Task: estimate the ML-r2SCAN+rVV10 result for Cs3Tl2Cl9 (R-3c, no. 167).
Answer: hole mass 3.0 m_e

Q: What does ML-r2SCAN+rVV10 give for KS2Se3 (C2/c, no. 15)?
A: The hole mass is 1.5 m_e.